Output of a DFT surrogate for known or invented materials (not simulated directly).

- Ba3PbZrS6 (R-3c), F on Pb's site: ML-HSE06 hybrid DFT (remark: further charges may be stable) donor level (0/1+) above E_v 0.6 eV
- BaZrS3 (Pnma, #62), Eu_Ba: ML-HSE06 hybrid DFT (remark: further charges may be stable) donor level (0/1+) above E_v 0.7 eV